compound; space group; theory; mass per unit volume [g cm⁻³]
CsPd2TiO5; Pmma; ML-r2SCAN meta-GGA; 5.23
DyVO4; P21/c; ML-r2SCAN meta-GGA; 6.10